- hexagonal magnesium metal [P6_3/mmc, No. 194], (11-20) surface: ML-RPBE RPBE adsorption energy of H -0.06 eV
- triclinic Ag6Np3Rb2K4S12 [P1, No. 1], Ag_S, growth conditions most conducive to defect formation: ML-r²SCAN+rVV10 with HSE06 band edges (remark: further charges may be stable) formation energy (E_F = E_g/2) 1.59 eV
- In0.125Al0.6875Ga0.1875N/InAlN (In fraction 0.0625) heterojunction, pseudomorphic on GaN(0001): ML-HSE06 + SOC (remark: this method failed a lab check) ΔE_v (In0.125Al0.6875Ga0.1875N relative to In0.0625Al0.9375N) 0.19 eV
- hexagonal Pb3Ni4Si [P6_3/m, No. 176]: ML-r²SCAN+rVV10 estimated band gap E_g 0.00 eV